Estimated by a model fitted to DFT

4H-SiC, interstitial Ta carrying total charge +3 by estimated r2SCAN → migration enthalpy 2.41 eV